Approximate values from a learned model (not calculations).

Within ML-r²SCAN+rVV10, the Cu(001)/rhombohedral MoB2-type MoB2(01−12) interface (remark: this method failed a lab check) is found to have an interfacial work of separation of 3.36 J/m2. orthorhombic GeNiU (space group Pnma, orthorhombic) was studied in ML-r²SCAN, where its electrical resistivity at 300 K equals 151 μΩ·cm. Within ML-r²SCAN, orthorhombic F2NaO3SeY (space group Pnma, orthorhombic) (remark: without LO-TO splitting) is found to have an ω_max(Γ) of 843 1/cm. melt-quenched amorphous Sr–Y–Al–O–N (21.9 at.% Sr, 16.3 at.% Y, 8.4 at.% Al, 42.2 at.% O and 11.2 at.% N) was studied in ML-r²SCAN (remark: a learned potential made the glass), where its E_form equals -2.67 eV atom⁻¹. Within ML-r²SCAN+rVV10, melt-quenched amorphous Zn–Al–Te–O (30.7 at.% Zn, 13.3 at.% Al, 1.8 at.% Te and 54.2 at.% O) (remark: a learned potential made the glass) is found to have an E_form of -2.11 eV atom⁻¹. Within ML-r²SCAN, the Mo2N/α-Ga2O3(0001) interface is found to have an energy per unit interface area of 0.66 J/m2. Within ML-r²SCAN, the VNi2/AlSb(110) interface is found to have an energy per unit interface area of 0.65 J/m2. Within ML-r²SCAN, hexagonal MoOs6(0001) (space group P63/m, hexagonal) is found to have a surface energy per unit area of 3.07 J/m2. Within ML-r²SCAN+rVV10, the CoAl(110)/C(110) (diamond type) interface (remark: this method failed a lab check) is found to have an interfacial work of separation of 4.38 J/m2. orthorhombic BiGaNSc4(221) (space group Cmcm, orthorhombic) was studied in ML-r²SCAN, where its work function Φ equals 3.39 eV. Within ML-HSE06, monoclinic Rb3PO4·7H2O (space group P21, monoclinic) is found to have an estimated VBM–CBM gap of 6.39 eV. Within ML-r²SCAN, monoclinic Be2NP3Sn2(100) (space group C2, monoclinic) (from the bulk band edges) is found to have an ionisation energy of 5.31 eV. monoclinic CGa2Zr6(011) (space group P21/c, monoclinic) was studied in ML-r²SCAN, where its surface energy per unit area equals 1.75 J/m2. Migration of the Sc interstitial in zinc-blende scandium monophosphide (ion charge: 3, path: the easiest) was studied in ML-r²SCAN on a learned potential's paths, where its migration energy ΔEm equals 1.04 eV. triclinic C24H32O5 (space group P1, triclinic) was studied in ML-r²SCAN+rVV10, without spin-orbit coupling, averaged at 300 K, over all directions, where its average hole effective mass equals 15.4 m_e. amorphous Sn78Ga13Sb9 oxide was studied in ML-r²SCAN+rVV10 (remark: a learned potential made the glass), where its mass per unit volume equals 6.41 g/cm³.